{"compound": "InP(110)/GaP(110) interface", "method": "ML-r2SCAN+rVV10", "remark": "this method failed a lab check", "work per unit area to separate the interface into two free surfaces [J/m²]": 1.55}
{"compound": "CsK4RbBi2Te6", "space_group": "C2/c, #15", "method": "ML-r2SCAN+rVV10", "mean κ_lat at room temperature with no phonon–isotope scattering (r2SCAN phonon BTE) [W m-1 K-1]": 0.286}